## R-3m PtCoO2(0001) on Pmn21 Ag3PS4(010)
ML-r2SCAN+rVV10 results
remark: this method failed a lab check
work of interfacial separation: 2.9 J/m2

## Na₂O(110) [Fm-3m]/AlInN₂(010) [Pmc2₁] [wurtzite (10-10)]
ML-r2SCAN+rVV10 results
remark: this method failed a lab check
work of interfacial separation: 1.5 J/m2

## ScAuSn(110) [F-43m]/Ge(110) [Fd-3m]
ML-r2SCAN+rVV10 results
remark: this method failed a lab check
work of interfacial separation: 2.1 J/m2

## Pm-3m TmIn3(100) on Fddd RuGa2(010), fit 2
ML-r2SCAN+rVV10 results
remark: this method failed a lab check
work of interfacial separation: 2.5 J/m2

## MgO(100) [Fm-3m]/Sr₂BeN₂(001) [I4/mmm]
ML-r2SCAN+rVV10 results
remark: this method failed a lab check
work of interfacial separation: 0.7 J/m2

## PaN(100) [Fm-3m]/ZrSiO₄(110) [I4₁/amd]
ML-r2SCAN+rVV10 results
remark: this method failed a lab check
work of interfacial separation: 1.4 J/m2

## Pt₂Si(101) [I4/mmm]/Pd₃Sn(111) [Pm-3m]
ML-r2SCAN+rVV10 results
remark: this method failed a lab check
work of interfacial separation: 2.6 J/m2

## CoGe(110) [C2/m]/SrZnO₂(101) [Pnma]
ML-r2SCAN+rVV10 results
remark: this method failed a lab check
work of interfacial separation: 1.4 J/m2

## I41md TaP(101) on Cmcm Ca3VN3(010)
ML-r2SCAN+rVV10 results
remark: this method failed a lab check
work of interfacial separation: 1.7 J/m2

## P63/mmc MoS2(0001) on R-3m KHoS2(10-14)
ML-r2SCAN+rVV10 results
remark: this method failed a lab check
work of interfacial separation: 0.3 J/m2

## TmOI(001) [P4/nmm]/ZnTe(100) [F-43m], coincidence cell 2
ML-r2SCAN+rVV10 results
remark: this method failed a lab check
work of interfacial separation: 0.2 J/m2

## TiC(100) [Fm-3m]/PbTiO₃(100) [P4mm]
ML-r2SCAN+rVV10 results
remark: this method failed a lab check
work of interfacial separation: 1.7 J/m2

## NaBr(110) [Fm-3m]/NiGe₂(111) [Fm-3m]
ML-r2SCAN+rVV10 results
remark: this method failed a lab check
work of interfacial separation: 0.4 J/m2

## I-42d AgInSe2(110) on I4/mmm PbF4(001)
ML-r2SCAN+rVV10 results
remark: this method failed a lab check
work of interfacial separation: 1.1 J/m2

## Rh₂P(111) [Fm-3m]/NiO(100) [Fm-3m]
ML-r2SCAN+rVV10 results
remark: this method failed a lab check
work of interfacial separation: 1.7 J/m2

## Fm-3m Rb2Te(111) on Cm ScAl3N4(010) [wurtzite (11-20)]
ML-r2SCAN+rVV10 results
remark: this method failed a lab check
work of interfacial separation: 0.4 J/m2